Surrogate-model predictions

Q: What does surrogate r2SCAN+rVV10 give for Ni3Si (111) on cubic BN (111)A (remark: this method failed a lab check: work of separation)?
A: The work of interfacial separation is 3.64 J m-2.

Q: What does surrogate r2SCAN+rVV10 give for Fe3Al (100) on WSe2 (0001) (remark: this method failed a lab check: work of separation)?
A: The work of interfacial separation is 1.2 J m-2.

Task: estimate the surrogate r2SCAN+rVV10 result for V3B2 (201) on AlGaAs2 (100) [zincblende (110)] (remark: this method failed a lab check: work of separation).
Answer: work of interfacial separation 2.5 J m-2

Q: What does surrogate r2SCAN+rVV10 give for HfTe2 (0001) on Ru (10-10)?
A: The work of interfacial separation is 1.55 J m-2.

Task: estimate the surrogate r2SCAN+rVV10 result for Ge2ON2 (010) on BeF2 (10-10).
Answer: work of interfacial separation 1.91 J m-2

Task: estimate the surrogate r2SCAN+rVV10 result for P63/mmc AuSn(0001) on R-3m RbSmO2(10-14) (remark: this method failed a lab check: work of separation).
Answer: work of interfacial separation 0.99 J m-2

Task: estimate the surrogate r2SCAN+rVV10 result for Al3Sc(111) on TaN-ended Ta2N(−12−11) (ε-Fe2N structure) (remark: this method has passed no lab check, and failed one on pairs that react).
Answer: work of separation (WoS) 3.09 J m-2

Q: What does surrogate r2SCAN+rVV10 give for Pm-3m YB6(110) on Pm-3m NbO(100)?
A: The work of interfacial separation is 3.58 J m-2.

Q: What does surrogate r2SCAN+rVV10 give for Pnma CaH2(100) on Fm-3m Rb2SnCl6(100)?
A: The work of interfacial separation is 0.25 J m-2.

Q: What does surrogate r2SCAN+rVV10 give for WC (10-10) on Rb2PtCl6 (111) (remark: this method failed a lab check: work of separation)?
A: The work of interfacial separation is 0.29 J m-2.

Q: What does surrogate r2SCAN+rVV10 give for WB2 (0001) on CaMoO4 (101) (remark: this method failed a lab check: work of separation)?
A: The work of interfacial separation is 1.56 J m-2.

Q: What does surrogate r2SCAN+rVV10 give for Pd3B (010) on ErMg (110)?
A: The work of interfacial separation is 3.61 J m-2.

Task: estimate the surrogate r2SCAN+rVV10 result for V3Sb (110) on Hf2Si (211).
Answer: work of interfacial separation 4.33 J m-2

Task: estimate the surrogate r2SCAN+rVV10 result for Fm-3m LiBr(110) on P63/mmc MoS2(0001).
Answer: work of interfacial separation 0.21 J m-2

Task: estimate the surrogate r2SCAN+rVV10 result for P4/mmm BaNb7O9(001) on P-6m2 TaN(10-10).
Answer: work of interfacial separation 1.94 J m-2

Q: What does surrogate r2SCAN+rVV10 give for MgPd (110) on Zr3GeO8 (101) (remark: this method failed a lab check: work of separation)?
A: The work of interfacial separation is 2.06 J m-2.